A Cd-on-Te antisite defect in SnCd$_7$Te$_8$ (space group F$\bar{4}$3m, no. 216) was studied in ML-hybrid DFT (HSE06) (remark: further charges may be stable), where its (0/−) thermodynamic transition level above the valence band edge equals 1.09 eV. Within ML-r²SCAN with HSE06 band edges, Li on Cd's site in Mg6CdO7 (space group R-3m) (remark: further charges may be stable) is found to have a (0/−) thermodynamic transition level above the valence band edge of 0.76 eV.